Estimated by a model fitted to DFT

pyrochlore Bi2Ru2O7(100)/rhombohedral BaGeF6(10-10) interface
functional: ML-r2SCAN+rVV10
remark: this method failed a lab check: work of separation
work of separation: 0.45 J/m^2

Fm-3m TbAs(100) on P-6m2 ZrTe(10-10)
functional: ML-r2SCAN+rVV10
work of separation: 0.47 J/m^2

CuZn(110) on OsO2(110) (rutile structure)
functional: ML-r2SCAN+rVV10
remark: this method has passed no lab check, and failed one on pairs that react
work of separation: 1.95 J/m^2

cubic TiNiSn(110)/rhombohedral BaTiF6(01-12) interface
functional: ML-r2SCAN+rVV10
work of separation: 0.86 J/m^2

tetragonal TiAlN2(001) [rock salt (100)]/cubic CoSi2(110) interface
functional: ML-r2SCAN+rVV10
work of separation: 2.49 J/m^2

orthorhombic ScGe2(001)/TiO2(100) (P42/mnm) interface
functional: ML-r2SCAN+rVV10
remark: this method failed a lab check: work of separation
work of separation: 0.98 J/m^2

CsCl-type TmTl(111)/hexagonal K3Sb(0001) interface
functional: ML-r2SCAN+rVV10
remark: this method failed a lab check: work of separation
work of separation: 0.7 J/m^2

hexagonal CdSe(10-10)/orthorhombic SrCaGe(001) interface
functional: ML-r2SCAN+rVV10
work of separation: 1.14 J/m^2

trigonal Ta2C(0001)/rhombohedral NdAlO3(11-20) interface
functional: ML-r2SCAN+rVV10
remark: this method failed a lab check: work of separation
work of separation: 2.42 J/m^2

Ti(0001) deposited on Sn-terminated orthorhombic perovskite-type SrSnO3(010)
functional: ML-r2SCAN+rVV10
remark: this method failed a lab check: a work of adhesion's change between two substrates
work of separation: 5.43 J/m^2

cubic YZn(110)/cubic LaTe(100) interface
functional: ML-r2SCAN+rVV10
work of separation: 1.24 J/m^2

α-Ta(110)/tetragonal K2MgH4(001) interface
functional: ML-r2SCAN+rVV10
remark: this method failed a lab check: work of separation
work of separation: 0.68 J/m^2

WC-type ZrTe(10-10)/cubic Tl2PtCl6(110) interface
functional: ML-r2SCAN+rVV10
remark: this method failed a lab check: work of separation
work of separation: 0.24 J/m^2

cubic FeNi3(100)/tetragonal Mo5Si3(110) interface
functional: ML-r2SCAN+rVV10
work of separation: 4.75 J/m^2

Ta(110) deposited on C40-type NbSi2(11−21)
functional: ML-r2SCAN+rVV10
remark: this method has passed no lab check, and failed one on pairs that react
work of separation: 4.43 J/m^2

rhombohedral KYS2(10-14)/loellingite FeAs2(010) interface
functional: ML-r2SCAN+rVV10
work of separation: 0.38 J/m^2